Surrogate-model predictions

According to estimated r2SCAN+rVV10, Pm-3m NiAl(110) on Pnma Ni2Ge(100) has a work of separation of 3 J/m².

According to estimated r2SCAN+rVV10, I4/mcm Cr5B3(001) on P63mc ZnO(11-20) (remark: this method failed a lab check: work of separation) has a work of separation of 3.38 J/m².

At the estimated r2SCAN+rVV10 level, tetragonal CoSn2 (100)/cubic Mo3Ge (110) shows a work of separation of 3.98 J/m².

According to estimated r2SCAN+rVV10, Fe2P-type Pd2Si (10-10)/hexagonal Zr (0001) has a work of separation of 4.09 J/m².

According to estimated r2SCAN+rVV10, rhombohedral Ni3C (10-14)/cubic RuTe2 (100) (remark: this method failed a lab check: work of separation) has a work of separation of 2.34 J/m².

At the estimated r2SCAN+rVV10 level, I4/mcm Ni2B(101) on Cmcm ScGe(001) shows a work of separation of 3.19 J/m².

At the estimated r2SCAN+rVV10 level, orthorhombic ZrSi (010)/tetragonal MoSi2 (110) shows a work of separation of 3.31 J/m².

At the estimated r2SCAN+rVV10 level, orthorhombic BaPdS2 (110)/hexagonal AlN (0001)A shows a work of separation of 1 J/m².